lanthanum zirconate (La2Zr2O7) in Fd-3m, no. 227; ML-r²SCAN; ion-clamped dielectric constant (r²SCAN) 4.44
In0.1875Al0.3125Ga0.5Sb/In0.125Al0.75Ga0.125As0.1875Sb0.8125 on GaSb(001); ML-HSE06 + SOC (remark: this method failed a lab check); CBO (In0.125Al0.75Ga0.125As0.1875Sb0.8125 − In0.1875Al0.3125Ga0.5Sb) 0.17 eV
Zn0.375Cd0.625Se/Hg0.4375Cd0.4375Mg0.125S0.6875Se0.125Te0.1875 on GaAs0.9375P0.0625(110); ML-HSE06 + SOC (remark: this method failed a lab check); VBO (Zn0.375Cd0.625Se − Hg0.4375Cd0.4375Mg0.125S0.6875Se0.125Te0.1875) -0.20 eV
InPt2SN3 in R3m, no. 160; ML-r²SCAN; estimated E_g 0.57 eV